Calculated results with some random noise added

{"compound": "cubic C", "space_group": "Fd-3m", "system": "defect pair of a C self-interstitial and a C self-interstitial", "method": "approximate HSE06", "complex binding energy for (C_i–C_i) (q = +1) formed from C_i (q = 0) + C_i (q = +1) (positive means attraction) [eV]": 5.87}
{"compound": "bixbyite In2O3", "space_group": "Ia-3", "system": "defect pair of a Hf-for-In substitution and a N-for-O substitution", "method": "approximate HSE06", "complex binding energy for neutral pair from neutral constituents (positive means attraction) [eV]": 0.86}
{"compound": "ferroelectric orthorhombic HfO2", "system": "defect pair of a C-for-O substitution and an Y-for-Hf substitution", "method": "approximate HSE06", "(2-/1-) level's depth below the conduction band minimum [eV]": 2.97}
{"compound": "diamond cubic Si", "system": "defect pair of a substitutional C atom and a substitutional N atom", "method": "approximate HSE06", "(1-/0) level relative to the valence band maximum [eV]": 0.26}
{"compound": "quartz (SiO2)", "space_group": "P3_221", "system": "defect pair of a Ga-for-Si substitution and a Hf-for-Si substitution", "method": "approximate HSE06", "remark": "Ga_Si–Hf_Si(0) has rearranged away from the named sites; Ga_Si–Hf_Si(-1) is lower with its parts further apart", "(1-/0) level relative to the valence band maximum [eV]": 2.12}
{"compound": "α-SnO", "space_group": "P4/nmm", "system": "defect pair of an Y-for-Sn substitution and a vacant O site", "method": "approximate HSE06", "remark": "Y_Sn–v_O(+1) has rearranged away from the named sites; Y_Sn–v_O(-1) has rearranged away from the named sites; at or just beyond a band edge in HSE06", "(1-/1+) level relative to the valence band maximum [eV]": 0.81}
{"compound": "β-Ga2O3", "space_group": "C2/m", "system": "defect pair of a Ca-for-Ga substitution and a F-for-O substitution", "method": "approximate HSE06", "complex binding energy for Fermi energy at the conduction band edge (positive means attraction) [eV]": 0.69}
{"compound": "InP", "space_group": "F-43m", "system": "Cl migration by the interstitial mechanism, zinc-blende, charge -1", "method": "approximate HSE06", "3D migration energy barrier E_m [eV]": 1.11}
{"compound": "zinc-blende GaAs", "space_group": "F-43m", "system": "N on As's site next to a vacancy of Ga", "method": "approximate HSE06", "(2-/1-) level relative to the valence band maximum [eV]": 0.16}
{"compound": "cubic Y2O3", "space_group": "Ia-3", "system": "defect pair of a Hf-for-Y substitution and a Si-for-Y substitution", "method": "approximate HSE06", "(2-/1-) level relative to the valence band maximum [eV]": 5.7}
{"compound": "monoclinic ZrO2", "space_group": "P21/c", "system": "N on O's site next to Nb on Zr's site", "method": "approximate HSE06", "(2-/1-) level relative to the valence band maximum [eV]": 4.39}
{"compound": "cubic Al", "space_group": "Fm-3m", "system": "diffusion of the In_Al-Va_Al complex, fcc", "method": "approximate r2SCAN", "3D migration energy barrier E_m [eV]": 0.87}
{"compound": "anatase (TiO2)", "system": "defect pair of a N-for-O substitution and an Y-for-Ti substitution", "method": "approximate HSE06", "remark": "N_O–Y_Ti(+6) may not be converged; the host may rearrange around N_O–Y_Ti(+6); the host may rearrange around N_O(+7); N_O(+7) may not be converged", "complex binding energy for (N_O–Y_Ti) (q = +6) formed from N_O (q = +7) + Y_Ti (q = -1) (positive means attraction) [eV]": -0.28}
{"compound": "alpha-Al2O3", "space_group": "R-3c", "system": "Cl on O's site next to a vacancy of Al", "method": "approximate HSE06", "remark": "Cl_O–v_Al(+3) can rearrange into a lower defect; Cl_O–v_Al(+2) can rearrange into a lower defect; Cl_O–v_Al can rearrange into a lower defect", "(2+/3+) level relative to the valence band maximum [eV]": 0.42}
{"compound": "wurtzite AlN", "space_group": "P63mc", "system": "Hf on Al's site next to a vacancy of N", "method": "approximate HSE06", "complex binding energy for neutral pair from neutral constituents (positive means attraction) [eV]": 2.28}
{"compound": "rhombohedral LaAlO3", "space_group": "R-3c", "system": "Li_i migration, rhombohedral, q=+1", "method": "approximate r2SCAN", "3D migration energy barrier E_m [eV]": 0.89}